Output of a DFT surrogate for materials that may not exist (not simulated directly).

We ran ML-r²SCAN on KNi(SiO3)F (#3) (remark: without LO-TO splitting) and found that its highest zone-center phonon frequency is 1024 cm-1.

We ran ML-r²SCAN on MgSrCr2O8 (magnesium strontium chromium oxide) (#148) (remark: without LO-TO splitting) and found that its highest zone-center phonon frequency is 995 cm-1.

When Na3DyCl6 (sodium dysprosium chloride) (#14) is calculated with ML-r2SCAN+rVV10 (remark: without LO-TO splitting), the highest zone-center phonon frequency is 281 cm-1.

When the Sc-Pt compound ScPt (#63) is calculated with ML-r²SCAN (remark: without LO-TO splitting), the highest zone-center phonon frequency is 235 cm-1.

When Ni2TeO4 (#15) is calculated with ML-r²SCAN (remark: without LO-TO splitting), the highest zone-center phonon frequency is 682 cm-1.

When the Nb-Ir compound Nb2Ir7 (#147) is calculated with ML-r²SCAN (remark: without LO-TO splitting), the highest zone-center phonon frequency is 220 cm-1.

When Cs2GdWO4(PO4) (#73) is calculated with ML-r²SCAN (remark: without LO-TO splitting), the highest zone-center phonon frequency is 1111 cm-1.

When La2MgWO6 (lanthanum magnesium tungsten oxide) (#2) is calculated with ML-r2SCAN+U (remark: without LO-TO splitting), the highest zone-center phonon frequency is 721 cm-1.

We ran ML-r²SCAN on P5H2N4F11 (#43) (remark: without LO-TO splitting) and found that its highest zone-center phonon frequency is 2557 cm-1.

We ran ML-r²SCAN on Am6W4N3O15 (#167) (remark: without LO-TO splitting) and found that its highest zone-center phonon frequency is 856 cm-1.

When SrAgF4 (strontium silver fluoride) (#140) is calculated with ML-r²SCAN (remark: without LO-TO splitting), the highest zone-center phonon frequency is 446 cm-1.

We ran ML-r²SCAN on BaMg3(P2O7)2 (#146) (remark: without LO-TO splitting) and found that its highest zone-center phonon frequency is 1182 cm-1.

When the Sc-Cu-Al compound Sc4CuAl3 (#123) is calculated with ML-r²SCAN (remark: without LO-TO splitting), the highest zone-center phonon frequency is 307 cm-1.

We ran ML-PBE0 on Sr3Li2Ga2O7 (strontium lithium gallium oxide) (#127) (remark: without LO-TO splitting) and found that its highest zone-center phonon frequency is 778 cm-1.

We ran ML-r2SCAN+U on LaY2As3O12 (#88) (remark: without LO-TO splitting) and found that its highest zone-center phonon frequency is 846 cm-1.

When ordered MgTe0.75S0.25 (#25) is calculated with ML-PBEsol+U (remark: without LO-TO splitting), the highest zone-center phonon frequency is 319 cm-1.

When Cu2MnGeS4 (Pmn21) is calculated with ML-r²SCAN (remark: without LO-TO splitting), the highest zone-center phonon frequency is 382 cm-1.

When CoMn2S4 (cobalt manganese sulfide) (#74) is calculated with ML-r2SCAN+rVV10 (remark: without LO-TO splitting), the highest zone-center phonon frequency is 366 cm-1.

When TmCrCu2O9 (thulium chromium copper oxide) (#2) is calculated with ML-r²SCAN (remark: without LO-TO splitting), the highest zone-center phonon frequency is 1168 cm-1.

When CsTbBeSe3 (cesium terbium beryllium selenide) (#63) is calculated with ML-r²SCAN (remark: without LO-TO splitting), the highest zone-center phonon frequency is 507 cm-1.

When In7RhGeO8 (F-43m) is calculated with ML-r²SCAN (remark: without LO-TO splitting), the highest zone-center phonon frequency is 683 cm-1.

When RbBaCaH3S (P4/nmm) is calculated with ML-B3LYP (remark: without LO-TO splitting), the highest zone-center phonon frequency is 1032 cm-1.

When ScGaTiO5 (scandium gallium titanium oxide) (#38) is calculated with ML-r²SCAN (remark: without LO-TO splitting), the highest zone-center phonon frequency is 797 cm-1.

When tetragonal ZnP2 is calculated with ML-r²SCAN (remark: without LO-TO splitting), the highest zone-center phonon frequency is 480 cm-1.

We ran ML-r2SCAN+rVV10 on ordered MgSe0.0625S0.9375 (#217) (remark: without LO-TO splitting) and found that its highest zone-center phonon frequency is 378 cm-1.

We ran ML-r²SCAN on Al2HfO5 (aluminum hafnium oxide) (#5) (remark: without LO-TO splitting) and found that its highest zone-center phonon frequency is 837 cm-1.

We ran ML-r²SCAN on LiAlSb4O8 (#117) (remark: without LO-TO splitting) and found that its highest zone-center phonon frequency is 829 cm-1.

We ran ML-r²SCAN on the Mg-Ga compound MgGa4 (#129) (remark: without LO-TO splitting) and found that its highest zone-center phonon frequency is 242 cm-1.

When Na10C4SeCl3O9 (#2) is calculated with ML-r²SCAN (remark: without LO-TO splitting), the highest zone-center phonon frequency is 1762 cm-1.

We ran ML-r2SCAN+rVV10 on Bi2TeS2 (R-3m) (remark: without LO-TO splitting) and found that its highest zone-center phonon frequency is 240 cm-1.

When Sc5HfTaN8 (scandium hafnium tantalum nitride) (#71) is calculated with ML-r²SCAN (remark: without LO-TO splitting), the highest zone-center phonon frequency is 715 cm-1.

We ran ML-r2SCAN+U on GdMo16O44 (gadolinium molybdenum oxide) (#1) (remark: without LO-TO splitting) and found that its highest zone-center phonon frequency is 984 cm-1.